Approximate values from a learned model (not first-principles results)

* F-43m ZnTe(110) on F-43m BP(110): ML-r2SCAN+rVV10 with HSE06 band edges valence band lineup (film measured from the substrate) -0.3 eV
* PbF₂(111) (Fm-3m)/KBr(100) (Fm-3m): ML-r2SCAN+rVV10 with HSE06 band edges valence band lineup (film measured from the substrate) -0.6 eV
* I4mm Pb2ZrTiO6(110) [perovskite (100)] on F-43m InP(100): ML-r2SCAN+rVV10 with HSE06 band edges valence band lineup (film measured from the substrate) -1.1 eV
* BAs(110) (F-43m)/SrBi₂Ta₂O₉(110) (Cmc2₁): ML-r2SCAN+rVV10 with HSE06 band edges valence band lineup (film measured from the substrate) 3.1 eV
* Sm₂O₂S(01-11) (P-3m1)/AlInAs₂(100) (P-4m2) [zincblende (110)], fit 3: ML-r2SCAN+rVV10 with HSE06 band edges (remark: 4f levels left out) valence band lineup (film measured from the substrate) -1.8 eV
* C(110) (Fd-3m)/Cu₂S(101) (P4₃2₁2): ML-r2SCAN+rVV10 with HSE06 band edges valence band lineup (film measured from the substrate) -0.7 eV
* InGaP₂(001) (P-4m2) [zincblende (100)]/Cu₃NbS₄(110) (P-43m): ML-r2SCAN+rVV10 with HSE06 band edges valence band lineup (film measured from the substrate) 0.8 eV
* F-43m GaAs(110) on I-42m Cu2CdGeTe4(110): ML-r2SCAN+rVV10 with HSE06 band edges valence band lineup (film measured from the substrate) -0.1 eV
* F-43m CdS(110) on I-4 ZnGa2S4(100), fit 2: ML-r2SCAN+rVV10 with HSE06 band edges valence band lineup (film measured from the substrate) 0.6 eV
* P4/nmm TmOI(001) on Pna21 CdP2(100): ML-r2SCAN+rVV10 with HSE06 band edges (remark: 4f levels left out) valence band lineup (film measured from the substrate) -2.1 eV
* CsAuCl₃(001) (I4/mmm)/BaTe(100) (Fm-3m): ML-r2SCAN+rVV10 with HSE06 band edges valence band lineup (film measured from the substrate) -0.8 eV
* NdRhO₃(100) (Pnma)/Cu₂O(110) (Pn-3m): ML-r2SCAN+rVV10 with HSE06 band edges (remark: 4f levels left out) valence band lineup (film measured from the substrate) -0.4 eV